formula, method, remark, result
β-Al1.5In0.5O3/β-Al0.5Ga1.5O3 on β-Al0.5Ga1.5O3(010), an ML model of a dielectric-dependent hybrid+SOC, this method failed a lab check, barrier height for holes going from β-Al1.5In0.5O3 to β-Al0.5Ga1.5O3 -0.30 eV
AgNbO3/La0.5Bi0.5YO3 on PrScO3(001), an ML model of a dielectric-dependent hybrid+SOC, this method failed a lab check, barrier height for holes going from AgNbO3 to La0.5Bi0.5YO3 -0.17 eV